Neural-network predictions for real and hypothetical materials (not first-principles results).

With ML-r2SCAN with hybrid band edges, we obtain for amorphous Zn2Ta2O7 on a SiGe substrate (remark: a learned potential made the glass; this method failed a lab check) a conduction band lineup (Zn2Ta2O7 measured from SiGe) of 1.26 eV.
Calculations on amorphous La0.8Al0.2O1.5 on Si with ML-r2SCAN with hybrid band edges (remark: a learned potential made the glass; this method failed a lab check) yield a conduction band lineup (La0.8Al0.2O1.5 measured from Si) of 1.98 eV.
Calculations on amorphous Sc0.7Ta0.3O1.8 on a ML WSe2 substrate with ML-r2SCAN with hybrid band edges (remark: a learned potential made the glass; this method failed a lab check) yield a conduction band lineup (Sc0.7Ta0.3O1.8 measured from WSe2) of 1.33 eV.
With ML-r2SCAN with hybrid band edges, we obtain for amorphous Al0.6Sn0.4O0.38N0.88 on a GaSb substrate (remark: a learned potential made the glass; this method failed a lab check) a conduction band lineup (Al0.6Sn0.4O0.38N0.88 measured from GaSb) of 0.33 eV.